Estimated by a model fitted to DFT

- CsBr (110)/tetragonal PbTiO₃ (100): ML-r²SCAN+rVV10 interfacial work of separation 0.56 J/m²
- Pm-3m Ti3AlN(111) on Pnnm RuSb2(010): ML-r²SCAN+rVV10 (remark: this method failed a lab check: work of separation) interfacial work of separation 2.64 J/m²
- P213 CoSi(100) on I-42m Cu2CdSnTe4(001): ML-r²SCAN+rVV10 (remark: this method failed a lab check: work of separation) interfacial work of separation 1.53 J/m²
- Pnma TiSi(210) on Cmcm InI(010): ML-r²SCAN+rVV10 (remark: this method failed a lab check: work of separation) interfacial work of separation 0.83 J/m²
- Ba₃SnO (100)/Ru₂Si (100): ML-r²SCAN+rVV10 interfacial work of separation 2.65 J/m²
- TiAl₃ (001)/V₃B₂ (100): ML-r²SCAN+rVV10 interfacial work of separation 4.62 J/m²
- NbAu₂ (101̄1)/TiSi₂ (001) [Cmcm]: ML-r²SCAN+rVV10 interfacial work of separation 3.13 J/m²
- P-3m1 NiTe2(0001) on Fm-3m ZrN(100): ML-r²SCAN+rVV10 interfacial work of separation 1.47 J/m²
- SrH₂ (001)/SrS₂ (100): ML-r²SCAN+rVV10 interfacial work of separation 1.07 J/m²
- K₂MgH₄ (001)/Cu₂CdSnTe₄ (001): ML-r²SCAN+rVV10 interfacial work of separation 0.5 J/m²
- Ag₂F (011̄1)/YPd₃ (100): ML-r²SCAN+rVV10 interfacial work of separation 2.64 J/m²
- cubic TaN (100)/Ag₂F (011̄1): ML-r²SCAN+rVV10 interfacial work of separation 2.33 J/m²